an ML model of a learned potential predicts that amorphous Sb–Te–Se (19 at.% Sb, 4 at.% Te and 77 at.% Se) has a density ρ of 4.82 g cm⁻³.

an ML model of a learned potential gives amorphous Ge–As–Se–S (35 at.% Ge, 17 at.% As, 27 at.% Se and 21 at.% S) a density ρ of 4.05 g cm⁻³.